CaPd5C3 (P1), (111) surface
functional: ML-r2SCAN meta-GGA
surface energy γ: 1.19 J m⁻²

In1 Mg2 N4 P1 (#31), V_P center
functional: ML-HSE06 hybrid DFT
remark: further charges may be stable
(1+/0) charge transition level above the VBM: 2.33 eV